ML estimates for known or invented materials (not first-principles results):

Compound; Symmetry; Theory; E_form [eV atom⁻¹]
MnBa2Te4O10Cl2; P-1; ML-r2SCAN+U; -1.9
C15H13ClN4O2; Cmcm; ML-r2SCAN+rVV10; -0.1
In6PtY; P4/mmm; ML-r²SCAN; -0.4
MgN; Cm; ML-r²SCAN; -0.6
ReCaO4I; C2/m; ML-r²SCAN; -2.1
Mg5Y6Sb; Cmmm; ML-r²SCAN; -0.3
Ca2Ge3O8; P21; ML-r²SCAN; -2.3
TiBa3Te5; P3121; ML-HSE06; -1.6
Be2OsRe3Ca3; P4322; ML-r²SCAN; 0.0
Li2TeS3; P-1; ML-r²SCAN; -0.7
CdSn4Te5; I4/m; ML-r2SCAN+rVV10; -0.3
Y2AlSn; P21/m; ML-r²SCAN; -0.7